Machine-learning estimates, not calculations

Q: What does ML-estimated r2SCAN+rVV10 give for tetragonal Ti4O5(100) on a cubic LaTe(100) substrate?
A: The work of separation per unit area is 1.3 J/m².

Task: estimate the ML-estimated r2SCAN+rVV10 result for tetragonal FePt(001) on a cubic YIr2(111) substrate.
Answer: work of separation per unit area 3.8 J/m²

Task: estimate the ML-estimated r2SCAN+rVV10 result for tetragonal CoPt(101) on a monoclinic Al2Ge2O7(110) substrate (remark: this method failed a lab check: work of separation).
Answer: work of separation per unit area 0.9 J/m²

Q: What does ML-estimated r2SCAN+rVV10 give for Fm-3m NaH(100) on Pm-3m SrTiO3(100)?
A: The work of separation per unit area is 1 J/m².

Q: What does ML-estimated r2SCAN+rVV10 give for P-3m1 ZrTe2(0001) on Pnma LaYO3(110) (remark: this method failed a lab check: work of separation)?
A: The work of separation per unit area is 0.4 J/m².

Task: estimate the ML-estimated r2SCAN+rVV10 result for cubic CeO2(111) on a rhombohedral Ba2NF(0001) substrate.
Answer: work of separation per unit area 1.3 J/m²

Task: estimate the ML-estimated r2SCAN+rVV10 result for B2 TiRe(110) on a fcc Cu(111) substrate.
Answer: work of separation per unit area 4.2 J/m²

Q: What does ML-estimated r2SCAN+rVV10 give for R-3c LaCuO3(10-14) on R-3m RbLaSe2(10-14) (remark: this method failed a lab check: work of separation)?
A: The work of separation per unit area is 1 J/m².

Q: What does ML-estimated r2SCAN+rVV10 give for a film of W(110) on Li3PO4(010) (lithiophosphate type) (remark: this method failed a lab check: a work of adhesion's change between two substrates)?
A: The interface separation energy is 0.7 J/m².

Q: What does ML-estimated r2SCAN+rVV10 give for a film of Re(0001) on ZrO2(110) (polar orthorhombic hafnia structure) (remark: this method failed a lab check: a work of adhesion's change between two substrates)?
A: The interface separation energy is 1.9 J/m².

Q: What does ML-estimated r2SCAN+rVV10 give for Cmcm FeAl6(100) on C2/m Hf2Te(100)?
A: The work of separation per unit area is 1.8 J/m².

Q: What does ML-estimated r2SCAN+rVV10 give for orthorhombic Pt3Ge2(101) on a rhombohedral Y2C(10-14) substrate?
A: The work of separation per unit area is 2.9 J/m².

Task: estimate the ML-estimated r2SCAN+rVV10 result for orthorhombic V3B4(110) on an α-MoB(001) substrate.
Answer: work of separation per unit area 5 J/m²

Q: What does ML-estimated r2SCAN+rVV10 give for fcc Ni(100) on a rhombohedral Bi(0001) substrate?
A: The work of separation per unit area is 1.7 J/m².

Task: estimate the ML-estimated r2SCAN+rVV10 result for a film of Ca(001) on PtSi(011) (MnP type) (remark: this method has passed no lab check, and failed one on pairs that react).
Answer: interface separation energy 2.5 J/m²

Task: estimate the ML-estimated r2SCAN+rVV10 result for Fd-3m Ge(111) on Fm-3m LiF(100).
Answer: work of separation per unit area 0.3 J/m²

Task: estimate the ML-estimated r2SCAN+rVV10 result for cubic CoCr2O4(100) on a cubic AgBr(100) substrate.
Answer: work of separation per unit area 0.8 J/m²

Q: What does ML-estimated r2SCAN+rVV10 give for a film of Ni(111) on OsO2(101) (rutile type) (remark: this method has passed no lab check, and failed one on pairs that react)?
A: The interface separation energy is 2.8 J/m².

Task: estimate the ML-estimated r2SCAN+rVV10 result for monoclinic TaSb2(10-1) on an ε-GaSe(0001) substrate (remark: this method failed a lab check: work of separation).
Answer: work of separation per unit area 0.2 J/m²

Q: What does ML-estimated r2SCAN+rVV10 give for monoclinic TaTe2(20-1) on a bcc W(100) substrate?
A: The work of separation per unit area is 2.2 J/m².

Task: estimate the ML-estimated r2SCAN+rVV10 result for rhombohedral Tl2O(0001) on a β-ZrMo2O8(11-1) substrate.
Answer: work of separation per unit area 0.4 J/m²

Q: What does ML-estimated r2SCAN+rVV10 give for tetragonal TaO2(100) on a rhombohedral BiI3(0001) substrate (remark: this method failed a lab check: work of separation)?
A: The work of separation per unit area is 0.2 J/m².

Task: estimate the ML-estimated r2SCAN+rVV10 result for monoclinic Ni3Sn4(100) on an aragonite-type LaBO3(100) substrate (remark: this method failed a lab check: work of separation).
Answer: work of separation per unit area 1.3 J/m²

Task: estimate the ML-estimated r2SCAN+rVV10 result for Fd-3m YPt2(111) on P63/mmc ZrNi3(0001).
Answer: work of separation per unit area 3.9 J/m²

Task: estimate the ML-estimated r2SCAN+rVV10 result for CrB-type NiB(111) on a cubic CoSi2(110) substrate.
Answer: work of separation per unit area 3.4 J/m²

Task: estimate the ML-estimated r2SCAN+rVV10 result for monoclinic La2Si2O7(011) on a hexagonal GaN(11-20) substrate.
Answer: work of separation per unit area 1.2 J/m²

Task: estimate the ML-estimated r2SCAN+rVV10 result for cubic TiPtSn(110) on a cubic Bi2Sn2O7(110) substrate.
Answer: work of separation per unit area 1.8 J/m²

Q: What does ML-estimated r2SCAN+rVV10 give for P21/c MoO2(010) on P63mc BeO(0001)B (remark: this method failed a lab check: work of separation)?
A: The work of separation per unit area is 1.3 J/m².

Task: estimate the ML-estimated r2SCAN+rVV10 result for R-3m CuAlO2(11-20) on P63/mmc BN(0001).
Answer: work of separation per unit area 0.4 J/m²

Q: What does ML-estimated r2SCAN+rVV10 give for rhombohedral PdCoO2(0001) on a CsCl-type ThTe(110) substrate?
A: The work of separation per unit area is 4.9 J/m².

Task: estimate the ML-estimated r2SCAN+rVV10 result for fcc Pd(111) on an orthorhombic Cu2SnTe3(010) substrate.
Answer: work of separation per unit area 1.9 J/m²

Task: estimate the ML-estimated r2SCAN+rVV10 result for hexagonal TaSi2(10-11) on a cubic LaTe(100) substrate.
Answer: work of separation per unit area 1.7 J/m²